# Neural-network predictions for possibly hypothetical materials

ML-r²SCAN gives Ca2InGaS5 (space group Cmc21) a hole eff. mass of 1.61 m_0.
ML-r²SCAN predicts that Ca2ThSi8O20 (space group I422) has a hole eff. mass of 7.2 m_0.
ML-r²SCAN gives Li<sub>2</sub>ReGaH<sub>6</sub> (space group #8) a hole eff. mass of 1.64 m_0.
ML-r²SCAN+U gives BiVF<sub>6</sub> (space group #2) a hole eff. mass of 14.4 m_0.
ML-r²SCAN predicts that NaZnSb (space group F-43m) has a hole eff. mass of 0.306 m_0.
ML-r²SCAN predicts that ThPu<sub>4</sub>O<sub>10</sub> (space group #139) has a hole eff. mass of 5.1 m_0.
ML-r²SCAN, averaged at 300 K, over all directions gives Sr<sub>2</sub>Mg<sub>3</sub>S<sub>5</sub> (space group #115) a mean hole effective mass m<sub>h</sub>* of 1.19 m_0.
ML-r²SCAN predicts that RbNbSe<sub>2</sub> (space group #194) has a hole eff. mass of 0.72 m_0.